Mg1 Ni2 V1 [Fm-3m] | ML-r2SCAN | phonon-limited resistivity at 300 K: 60 μΩ cm
Ga2 La1 Pt1 [Cmcm] | ML-r2SCAN | phonon-limited resistivity at 300 K: 45 μΩ cm
Cu3 Li1 Tb1 [Pm-3m] | ML-r2SCAN | phonon-limited resistivity at 300 K: 20 μΩ cm
Ag1 Mo6 Pd1 [Ima2] | ML-PBEsol with spin–orbit coupling | phonon-limited resistivity at 300 K: 34 μΩ cm
Co2 Cu1 Li3 Ni8 Re2 [Cmcm] | ML-r2SCAN | phonon-limited resistivity at 300 K: 32 μΩ cm
C4 Hf8 N3 [C2/m] | ML-r2SCAN | phonon-limited resistivity at 300 K: 21 μΩ cm
Ga2 Li1 [Cmmm] | ML-r2SCAN | phonon-limited resistivity at 300 K: 13 μΩ cm
B2 Fe2 Ta1 [Pmc2_1] | ML-r2SCAN | phonon-limited resistivity at 300 K: 49 μΩ cm
B4 Re1 [Pnnm] | ML-PBEsol | phonon-limited resistivity at 300 K: 17 μΩ cm
As12 Nb3 Ti13 [R3] | ML-r2SCAN | phonon-limited resistivity at 300 K: 111 μΩ cm
Ag2 In3 Y3 [P-62m] | ML-r2SCAN | phonon-limited resistivity at 300 K: 36 μΩ cm
Au1 Bi3 Zr5 [P6_3/mcm] | ML-r2SCAN | phonon-limited resistivity at 300 K: 54 μΩ cm
Ge4 Si2 Sr3 [C2/m] | ML-r2SCAN | phonon-limited resistivity at 300 K: 63 μΩ cm
In3Sn2As5Pd5 [Cmme] | ML-r2SCAN | phonon-limited resistivity at 300 K: 52 μΩ cm
Ba2 Cu3 Pd1 Sn4 [P-4m2] | ML-r2SCAN | phonon-limited resistivity at 300 K: 24 μΩ cm
Nb2 Te1 [P4/nmm] | ML-r2SCAN | phonon-limited resistivity at 300 K: 198 μΩ cm